Values estimated by a neural network for real and hypothetical materials:

* amorphous As₀.₂₅Sb₀.₁₉S₀.₅₆: ML-r²SCAN+D3 (remark: a learned potential made the glass) formation energy -0.12 eV/atom
* amorphous Si₀.₆₅Ti₀.₂₅Sc₀.₁O₁.₉₅: ML-r2SCAN (remark: a learned potential made the glass) formation energy -3.01 eV/atom
* amorphous SiLaOxNy (Si:La = 89:11, O:N = 77:23): ML-r2SCAN (remark: a learned potential made the glass) formation energy -2.50 eV/atom
* amorphous La50Si38Al12 oxide: ML-r2SCAN (remark: a learned potential made the glass) formation energy -3.40 eV/atom
* amorphous As52Al42Mg6 oxynitride with 23% N: ML-r2SCAN (remark: a learned potential made the glass) formation energy -2.08 eV/atom
* amorphous LaSiOxNy (La:Si = 56:44, O:N = 64:36): ML-r2SCAN (remark: a learned potential made the glass) formation energy -2.66 eV/atom
* amorphous SiScOxNy (Si:Sc = 83:17, O:N = 91:9): ML-r2SCAN (remark: a learned potential made the glass) formation energy -2.82 eV/atom
* amorphous Ge₀.₂Si₀.₂₁Te₀.₀₇Se₀.₅₂: ML-r²SCAN+D3 (remark: a learned potential made the glass) formation energy -0.24 eV/atom
* amorphous Si₀.₆₂Al₀.₃₈O₁.₈₁: ML-r2SCAN (remark: a learned potential made the glass) formation energy -2.96 eV/atom
* amorphous Ge₀.₁Sb₀.₄₃Te₀.₁₂Se₀.₃₅: ML-r²SCAN+D3 (remark: a learned potential made the glass) formation energy -0.07 eV/atom
* amorphous Ge86La8Ta6 oxynitride with 15% N: ML-r2SCAN (remark: a learned potential made the glass) formation energy -2.00 eV/atom
* amorphous Si₀.₄₅Ti₀.₃Ta₀.₂₅O₂.₁₂₅: ML-r2SCAN (remark: a learned potential made the glass) formation energy -2.93 eV/atom
* amorphous As57Al43 oxynitride with 12% N: ML-r2SCAN (remark: a learned potential made the glass) formation energy -2.22 eV/atom
* amorphous Si19As5Se49Te27: ML-r²SCAN+D3 (remark: a learned potential made the glass) formation energy -0.17 eV/atom
* amorphous Sb₀.₁₃Se₀.₈₇: ML-r²SCAN+D3 (remark: a learned potential made the glass) formation energy 0.04 eV/atom
* amorphous LaSiOxNy (La:Si = 65:35, O:N = 64:36): ML-r2SCAN (remark: a learned potential made the glass) formation energy -2.67 eV/atom